Estimates for ideal, clean interfaces

P42/mnm RuO2(100) on Pm-3m ScPt3(110); ML-predicted r²SCAN+rVV10; work of separation: 2.8 J m⁻²
ScB₂(10-11)/TiN(100) interface; ML-predicted r²SCAN+rVV10; work of separation: 1.8 J m⁻²
CoSn₂(100)/MnIr(112) interface; ML-predicted r²SCAN+rVV10; work of separation: 2.8 J m⁻²
Rb₂HgO₂(110)/MoO₃(100) interface; ML-predicted r²SCAN+rVV10; work of separation: 0.3 J m⁻²